Output of a DFT surrogate for known or invented materials (not calculations)

crystal, method, remark, interface separation energy [J/m^2]
hexagonal Zn(0001)/rhombohedral Bi2Te2Se(0001) interface, ML-r²SCAN+rVV10, this method failed a lab check, 0.41